Approximate values: calculated results with some random noise added.

Our approximate r2SCAN estimate of the 3D migration energy Em (upper bound) for diffusion of the Ta_Ti-V_Ti complex in anatase TiO2 (I41/amd, 3- charge state) (remark: The r2SCAN search in 96 sites also met a path whose top is at only about 2.3 eV) is 3.07 eV.
Modelling a complex of boron replacing silicon and a carbon-site vacancy in 4H-SiC with approximate r2SCAN, one finds that the charge-state transition level (0/-) referenced to the VBM is 2.70 eV.
The approximate r2SCAN result for the barrier to migration in the [0 0 1] direction of Ti migration by the vacancy mechanism in HfO2 (Pca21, polar orthorhombic, on Hf's site, paired with a vacancy of Hf, charge -4) is about 2.0 eV.
With exchange and correlation described by approximate r2SCAN, the partitioning energy (bulk Si0.5Ge0.5 minus bulk Si) for As in place of Ge or Si at the interface of Si0.5Ge0.5 on Si(001) (1.69×10¹⁴ per cm²) (remark: the alloy is an ordered stand-in) is about 0.12 eV.
Approximate r2SCAN+rVV10 with HSE06 band edges predicts the valence-band edge of GeS above that of HfS3 for a vertical HfS3/GeS heterostructure of monolayers (remark: this method failed a lab check: barrier for holes) to be 1.52 eV.
The approximate r2SCAN result for the metastable charge-state transition level (2-/3-) referenced to the VBM of a complex of tantalum replacing hafnium and yttrium replacing hafnium in ordered Hf0.5Zr0.5O2 (Pc, alloy in an ordered configuration) is about 4.50 eV.
The approximate r2SCAN data give the (1 0 0) in-plane migration barrier (upper bound) for diffusion of the S_O-V_O complex in θ-Al2O3 (C2/m, neutral charge state) (remark: At the highest saddle the closed shell isn't the lowest electronic state) as about 6.15 eV.
Modelling a vertical PbFI/WS2 heterostructure of monolayers (remark: this method failed a lab check: barrier for holes) with approximate r2SCAN+rVV10 with HSE06 band edges, one finds that the valence-band edge of WS2 above that of PbFI is 1.61 eV.
[approximate HSE06] The interfacial segregation energy relative to bulk Al0.25Ga0.75As for Cd incorporated on Al or Ga sites at the Al0.25Ga0.75As/GaAs(001) heterojunction interface (incorporated dose: 1.56x10^14 at/cm2) is about 0.0 eV.
Approximate r2SCAN puts the energy of vacancy formation for diffusion of the Mo_Ru-V_Ru complex in hcp Ru (P63/mmc) at about 2.44 eV.
